Estimates for ideal, clean interfaces

Crystal  Method  Remark  Result
Pm-3m NdZn (111)/Fd-3m LiGa (111) interface  estimated r2SCAN+rVV10  -  interface separation energy 1.6 J/m²
Pnma Mg2SiO4 (100)/P6_3/mmc AgCoO2 (0001) interface  estimated r2SCAN+rVV10  -  interface separation energy 1.44 J/m²
P6_3/mmc Ti2GaN (0001)/Cmcm Hf3AlN (010) interface  estimated r2SCAN+rVV10  -  interface separation energy 4.15 J/m²
C2/c BiVO4 (010)/R-3m B6O (01-12) interface  estimated r2SCAN+rVV10  -  interface separation energy 3.24 J/m²
C2/m Nb6C5 (021)/Fm-3m Cu (100) interface  estimated r2SCAN+rVV10  -  interface separation energy 2.85 J/m²
I41/amd Mo2N(001) on Fdd2 Ba3P4(110)  estimated r2SCAN+rVV10  this method failed a lab check: work of separation  interface separation energy 1.43 J/m²
I-4 Cu2ZnGeTe4 (001)/C2/c BiVO4 (010) interface  estimated r2SCAN+rVV10  -  interface separation energy 0.45 J/m²
P2_12_12_1 As2O5 (110)/F-43m BAs (110) interface  estimated r2SCAN+rVV10  -  interface separation energy 0.99 J/m²
R-3m Bi4Se3 (0001)/P2_1/m In6S7 (100) interface  estimated r2SCAN+rVV10  this method failed a lab check: work of separation  interface separation energy 0.44 J/m²
Fm-3m ThO2(110) on P21/c LaTaO4(100)  estimated r2SCAN+rVV10  -  interface separation energy 2.28 J/m²
Pm-3m TiRe (110)/Fd-3m NdMg2 (111) interface  estimated r2SCAN+rVV10  -  interface separation energy 2.99 J/m²
I4/mcm CuAl2 (110)/Pmmn Cu3Al (001) interface  estimated r2SCAN+rVV10  -  interface separation energy 2.9 J/m²
R-3c LaAlO3 (01-12)/P4/nmm BiOCl (001) interface  estimated r2SCAN+rVV10  -  interface separation energy 0.44 J/m²
Pm-3m ThRh3 (110)/Fd-3m ZnRh2O4 (110) interface  estimated r2SCAN+rVV10  this method failed a lab check: work of separation  interface separation energy 4.16 J/m²
Fm-3m KH (100)/P4_2/mnm SnO2 (100) interface  estimated r2SCAN+rVV10  -  interface separation energy 0.61 J/m²
P2_1/m TiS3 (001)/I4/mmm Ca4Bi2O (001) interface  estimated r2SCAN+rVV10  -  interface separation energy 0.6 J/m²
Pb (111) deposited on MoC (10−10)  estimated r2SCAN+rVV10  this method has passed no lab check, and failed one on pairs that react  work of interfacial separation per unit area 1.61 J/m²
Im-3m Ta(110) on C2/m MgV2O6(001)  estimated r2SCAN+rVV10  this method failed a lab check: work of separation  interface separation energy 2.62 J/m²
TiAl (101) deposited on C49-type TiSi2 (010)  estimated r2SCAN+rVV10  this method has passed no lab check, and failed one on pairs that react  work of interfacial separation per unit area 3.69 J/m²
Y (0001) deposited on TiSi-ended Ti5Si3 (0001)  estimated r2SCAN+rVV10  this method has passed no lab check, and failed one on pairs that react  work of interfacial separation per unit area 2.87 J/m²
I4_1/amd WB (001)/P4/nmm BaHBr (001) interface  estimated r2SCAN+rVV10  this method failed a lab check: work of separation  interface separation energy 0.61 J/m²
P4/mmm PdHg(101) on Fm-3m SnTe(110)  estimated r2SCAN+rVV10  this method failed a lab check: work of separation  interface separation energy 1.01 J/m²
Pm-3m NbIr3(110) on Pnma CaTiO3(010)  estimated r2SCAN+rVV10  this method failed a lab check: work of separation  interface separation energy 2.25 J/m²
I4_1/amd TiO2 (101)/Cmcm NaAlF4 (010) interface  estimated r2SCAN+rVV10  -  interface separation energy 0.45 J/m²